Estimates for ideal, clean interfaces

Crystal; Method; Remark; Work of separation per unit area [J/m²]
P63mc ZnO(10-10) on Pna21 ZnSiN2(010); surrogate r²SCAN+rVV10; -; 1.97
silver iodide (100) (F-43m)/silver hexafluoroantimonate (100) (Ia-3) stack; surrogate r²SCAN+rVV10; -; 0.45
zirconium diselenide (0001) (P-3m1)/silicon nitride (0001) (P6_3/m) stack; surrogate r²SCAN+rVV10; -; 0.49
lithium (100) (Im-3m)/hafnium digermanide (010) (Cmcm) stack; surrogate r²SCAN+rVV10; -; 2.25
P4/mmm NbIr(100) on P41212 SiO2(001); surrogate r²SCAN+rVV10; this method failed a lab check: work of separation; 2.6
zinc monoantimonide (010) (Pbca)/lanthanum fluoride selenide (10-10) (P6_3/mmc) stack; surrogate r²SCAN+rVV10; -; 0.34
Fm-3m HfN(100) on F-43m ZnS(110); surrogate r²SCAN+rVV10; this method failed a lab check: work of separation; 1.19
nickel carbide (01-12) (R-3c)/iron diphosphide (010) (Pnnm) stack; surrogate r²SCAN+rVV10; this method failed a lab check: work of separation; 3.47
Fm-3m Cu(100) on Pnma SrZrO3(101); surrogate r²SCAN+rVV10; this method failed a lab check: work of separation; 1.39
I41/amd Sn(110) on Fm-3m Na2Se(111); surrogate r²SCAN+rVV10; this method failed a lab check: work of separation; 0.38
SrMg (100) (Pm-3m)/titanium trialuminide (001) (I4/mmm) stack; surrogate r²SCAN+rVV10; -; 2.03
P63/mmc Sr(10-11) on Immm V3B4(001); surrogate r²SCAN+rVV10; -; 1.48
zirconium (10-10) (P6_3/mmc)/Ru2Si (010) (Pnma) stack; surrogate r²SCAN+rVV10; -; 4.57
Pm-3m TbHg(110) on R-3c Al2O3(01-12); surrogate r²SCAN+rVV10; this method failed a lab check: work of separation; 1.61
NdPt2 (110) (Fd-3m)/YIr2 (110) (Fd-3m) stack; surrogate r²SCAN+rVV10; -; 4.45
niobium nitride (10-12) (P-6m2)/strontium orthotitanate (001) (I4/mmm) stack; surrogate r²SCAN+rVV10; this method failed a lab check: work of separation; 1.85